Estimates, from a fitted model

Each compound, then its ML-estimated elastic constant c44 [GPa]
Au5Er: 39.5
AlNbNi: 82
Sc0.1Ho0.9: 26.5
Sr0.1Li0.9: 8.1
Zn0.08Cd0.92Te: 18.4
AgBr0.5Cl0.5: 6.5
Tb0.3Ho0.7: 23.9
BiPdBr: 11.2
Rb2InBiCl6 [Fm-3m, no. 225]: 6.5
Fe0.08Ni0.92: 129
LuBr3: 6.6
CsErF4: 16.8
Ni0.92Pt0.08 [Fm-3m, no. 225]: 126
Ce3N4: 67
Tb2SiIr2O9: 64
PN2: 113